Surrogate-model predictions

ML-predicted r²SCAN+rVV10 predicts that Cmcm CaAg(001) deposited on P-6m2 GaSe(0001) (remark: this method failed a lab check: work of separation) has a work of interfacial separation of 0.67 J m⁻².

ML-predicted r²SCAN+rVV10 predicts that Fm-3m Pt(110) on P-6m2 MoP(10-11) has a work of interfacial separation of 4.04 J m⁻².

ML-predicted r²SCAN+rVV10 predicts that P-43n Ag3PO4(100) deposited on F-43m CuI(100) has a work of interfacial separation of 0.69 J m⁻².

ML-predicted r²SCAN+rVV10 gives Pm-3m TbZn(100) deposited on P63/mmc Ta4AlC3(0001) a work of interfacial separation of 3.55 J m⁻².

ML-predicted r²SCAN+rVV10 gives P-4m2 InGaP2(100) [zincblende (110)] deposited on P63/mmc WSe2(0001) a work of interfacial separation of 0.3 J m⁻².

ML-predicted r²SCAN+rVV10 gives a Fe(110) coating on S-terminated Ti2SC(0001) (211 MAX type) (remark: this method has passed no lab check, and failed one on pairs that react) a work of separation (WoS) of 2.55 J m⁻².

ML-predicted r²SCAN+rVV10 predicts that Pmmn Ag3Sn(001) deposited on I41md NbP(001) has a work of interfacial separation of 2.89 J m⁻².

ML-predicted r²SCAN+rVV10 gives Fm-3m Co2MnSi(110) deposited on Fm-3m NbC(100) a work of interfacial separation of 2.71 J m⁻².